Surrogate-model predictions

compound, symmetry, case, functional, result
alpha-quartz SiO2, P3221, Hf substituting for Si beside a Be_Si substitution, ML-HSE06, pair binding energy at total charge +1 0.91 eV
SiC, -, "mobile interstitial Fe, q = +1, 3C", ML-predicted HSE06, diffusion barrier 2.61 eV